Learned estimates of DFT results for real and hypothetical materials.

Li3Ag14GaCl18 (P31m) / ML-r²SCAN+D4 / estimated VBM–CBM gap 1.39 eV
LaRh2Pt (P-3) / ML-optB86b-vdW / estimated VBM–CBM gap 0.00 eV
Ba2IrCuN (P4/mmm) / ML-r²SCAN+rVV10 / estimated VBM–CBM gap 0.00 eV
Cd2HgTe3 (Pnnm) / ML-r²SCAN+rVV10 / estimated VBM–CBM gap 0.77 eV
KAgPuS3 (Cmcm) / ML-r²SCAN+rVV10 / estimated VBM–CBM gap 0.38 eV
TbTc4Ir (Cmcm) / ML-r²SCAN+rVV10 (remark: 4f levels left out) / estimated VBM–CBM gap 0.00 eV
Li2FeBO4 (I-4m2) / ML-r²SCAN+U / estimated VBM–CBM gap 2.33 eV
Zr6MnAu (I4/mmm) / ML-DFT (PBEsol) / estimated VBM–CBM gap 0.00 eV